Neural-network predictions.

According to ML-HSE06, CuZnSi2O6 (C2/c) has an estimated band-gap energy of 4.01 eV. According to ML-HSE06, Sr2ThTiO6 (I4/mmm) has an estimated band-gap energy of 4.29 eV. According to ML-G0W0 with spin-orbit coupling, trigonal Cd3TeSe2 (#156) has an estimated band-gap energy of 1.03 eV. At the ML-GW (G₀W₀@HSE06) level, orthorhombic CoFr5Ge2S8 (#71) shows an estimated band-gap energy of 2.97 eV. At the ML-HSE06 level, triclinic Ag2Zn4La3Ca2CsO12 (#1) shows an estimated band-gap energy of 3.11 eV. According to ML-HSE06, trigonal Co2Ni2Cu (#164) has an estimated band-gap energy of 0.00 eV. According to ML-HSE06, monoclinic SnFe2S4 (#10) has an estimated band-gap energy of 0.10 eV. According to ML-HSE06, triclinic TeO6S (#2) has an estimated band-gap energy of 3.01 eV. At the ML-HSE06 level, tetragonal Hg5Sb3F (#140) shows an estimated band-gap energy of 0.00 eV. At the ML-HSE06 level, S7Mn2Si6O21 (R3c) shows an estimated band-gap energy of 4.69 eV. According to ML-G0W0 with spin-orbit coupling, monoclinic Ti2Zn3O7 (#11) has an estimated band-gap energy of 4.61 eV. According to ML-HSE06, orthorhombic Y2SeS2 (#25) has an estimated band-gap energy of 2.23 eV. At the ML-HSE06 level, trigonal MoMn3Ca4SeO13 (#150) shows an estimated band-gap energy of 1.89 eV. At the ML-HSE06 level, orthorhombic SrCN2 (strontium cyanamide) (#62) shows an estimated band-gap energy of 4.81 eV. At the ML-HSEsol level, rhombohedral Mg5Te4S (#160) shows an estimated band-gap energy of 2.54 eV. At the ML-HSE06 level, triclinic SrBaSi4O4N4 (#1) shows an estimated band-gap energy of 5.34 eV. According to ML-HSE06, cubic Si31Ge33 (#215) has an estimated band-gap energy of 0.93 eV. According to ML-HSE06, tetragonal Ru3Ir2Rb8Cs12O20 (#87) has an estimated band-gap energy of 1.56 eV. At the ML-HSE06 level, rhombohedral TmNa3S3 (#148) (remark: 4f levels left out) shows an estimated band-gap energy of 4.00 eV. At the ML-HSEsol level, Mo2TeS3 (C2) shows an estimated band-gap energy of 1.06 eV. At the ML-HSE06 level, orthorhombic NiTe2S4 (#74) shows an estimated band-gap energy of 0.00 eV. According to ML-HSE06+D3, Sn5Te6 (Pm) has an estimated band-gap energy of 0.00 eV. At the ML-GW (G₀W₀@r²SCAN) level, monoclinic Bi2Te3 (bismuth telluride) (#12) shows an estimated band-gap energy of 0.61 eV. At the ML-HSE06 level, triclinic Mo4AgNa3Cs4S16 (#2) shows an estimated band-gap energy of 2.20 eV. According to ML-HSE06, cubic SbY2O4 (#227) has an estimated band-gap energy of 0.00 eV. According to ML-HSE06+D3, RaSe2S (P-421m) has an estimated band-gap energy of 2.05 eV. According to ML-HSE06, Y3Nb2N6 (C2/m) has an estimated band-gap energy of 0.00 eV. According to ML-DD-RSH-CAM with spin-orbit coupling, rhombohedral NbRbS3 (#160) has an estimated band-gap energy of 1.25 eV. According to ML-HSE06, YBi2AsS6 (C222) has an estimated band-gap energy of 1.53 eV. According to ML-GW (G₀W₀@r²SCAN), BaSi6N8 (Imm2) has an estimated band-gap energy of 5.26 eV. At the ML-HSE06 level, orthorhombic TiNaCsS3 (#18) shows an estimated band-gap energy of 2.43 eV. At the ML-PBE0 level, rhombohedral RuNa2TeO6 (#146) shows an estimated band-gap energy of 2.98 eV.